* monoclinic Sc5AsIr2O9 (C2/m, no. 12): ML-r2SCAN shifted to the HSE06 gap η_max of an ideal 0.5 μm thick solar cell (direct transitions only) 9.9 %
* cubic Cs2TlScF6 (Fm-3m, no. 225): ML-r2SCAN shifted to the HSE06 gap η_max of an ideal 0.5 μm thick solar cell (direct transitions only) 0.0 %